Output of a DFT surrogate for known or invented materials.

BaAg2SnSe3S in P1 | ML-HSE06 | electronic part of the relative permittivity (ε_el): 6.43
junction between GaN and Mg0.375Cd0.25Zn0.375O, (0001) orientation, at the in-plane lattice constant of GaN | ML-HSE06 + spin-orbit coupling (remark: this method failed a lab check) | conduction band discontinuity ΔE_c (positive if higher in the second layer): -0.49 eV
YNi4Ag3Sb4Pd12(100) surface in Pmmm | ML-r2SCAN | work function Φ: 4.48 eV
MgMnTiS4 in Imma | ML-r2SCAN (remark: without LO-TO splitting) | highest Γ-point phonon frequency: 373 cm⁻¹
crystalline BeRu on amorphous HfO2 | ML-r2SCAN (remark: a learned potential made the glass) | work of separation W_sep without relaxation: 2.59 J/m²
Ni2P2O7 in P21/c | ML-r2SCAN | r2SCAN-BTE orientationally averaged lattice thermal conductivity at room temperature in the isotopically pure limit: 3.5 W/(m K)
Pd3In4 in R-3m, (10-11) surface | ML-PBEsol | work function Φ: 4.27 eV
PaTeN in I41md | ML-r2SCAN+rVV10 | shear modulus G: 40.2 GPa
Ca4Ti4Ge7BO28 in P1 | ML-r2SCAN | predicted band-gap energy: 0.81 eV
a-Si0.451C0.549:H (9 at.% H, mass density 2.672 g cm⁻³) | ML-r2SCAN+rVV10 (remark: a learned potential made the glass) | Young's modulus of elasticity: 269 GPa
Ag2Fe3Hf in P63/mmc, (0001) surface | ML-r2SCAN | work function Φ: 4.02 eV
NdB6(111) on a MoSi2(001) substrate, lattice match 3 | ML-r2SCAN+rVV10 (remark: this method failed a lab check) | interfacial work of separation: 2.01 J/m²
Rb12Mg7Zn3H6O19 in P1 | ML-HSE06 | predicted band-gap energy: 4.10 eV
palladium copper arsenide (PdCu39As40) in I4, neutral arsenic vacancy defect, arsenic chemical potential at its upper limit | ML-r2SCAN | E_form: 0.32 eV
B-terminated TiB2(0001) covered by NiAl(110) | ML-r2SCAN+rVV10 (remark: this method failed a lab check) | interfacial work of separation: 4.04 J/m²
niobium copper boride (Nb5CuB3) in P3m1, B and Nb on each other's sites, charge: 0 | ML-r2SCAN | energy cost of swapping two nearby atoms: 5.95 eV
BaAg2O4 in I41/a | ML-HSE06 | predicted band-gap energy: 2.45 eV
TiGaN2 in P63/mmc, (10-13) surface | ML-r2SCAN | surface energy: 1.11 J/m²
film of largely disordered Sr on a-HfSiO4 | ML-r2SCAN (remark: a learned potential made the glass) | work of separation W_sep without relaxation: 2.89 J/m²
iron niobium oxide (FeNbO4) in C2/m, Fe and Nb on each other's sites, charge: 0 | ML-r2SCAN+U | energy cost of swapping two nearby atoms: 1.33 eV
ZrTl2I4Cl2 in Cc | ML-HSE06 | predicted band-gap energy: 2.78 eV
magnesium yttrium aluminum oxide (MgY4Al6O16) in P2/c | ML-r2SCAN | r2SCAN electronic dielectric constant: 3.22
Bi in R-3m, dilute Al solute | ML-r2SCAN+rVV10 | ΔH_sol (elemental solute reference): 0.83 eV
magnesium mercury sulfide (MgHg2S3) in Cmc21, hydrogen at an interstitial site, optimal growth conditions for forming the defect | ML-r2SCAN+rVV10 with HSE06 band edges (remark: further charges may be stable) | formation energy for E_F in the middle of the band gap: 0.70 eV
Dy4GaS2 in Cmcm, (011) surface | ML-r2SCAN | surface energy: 1.09 J/m²
Ra3SrNb2O9 in P63/m | ML-r2SCAN | m_h*: 5.9 mₑ
bilayer of GaGeTe | ML-r2SCAN+rVV10 (remark: this method failed a lab check) | work of adhesion: 0.251 J/m²
gallium tungsten sulfide (GaW4S8) in F-43m, Ga and W on each other's sites, charge: 0 | ML-r2SCAN | energy cost of swapping two nearby atoms: 3.45 eV
rubidium chromium sulfide (RbCr5S8) in C2/m, absolute temperature 300 K | ML-r2SCAN | lattice thermal conductivity without isotope scattering: 5.4 W/(m K)
TmMg(100)/cubic ZnS(110) Schottky contact | ML-r2SCAN+rVV10 with HSE06 band edges (remark: this method failed a lab check; 4f levels left out) | Schottky barrier to the conduction band: 1.10 eV
strontium osmium vanadium oxide (Sr12OsV7O32) in P1 | ML-r2SCAN | shear modulus G: 35.1 GPa
HgCd2SeTe2 in Cmc21, F on Te's site, in the growth that favours it most | ML-r2SCAN+rVV10 with HSE06 band edges (remark: further charges may be stable) | formation energy for E_F in the middle of the band gap: 1.08 eV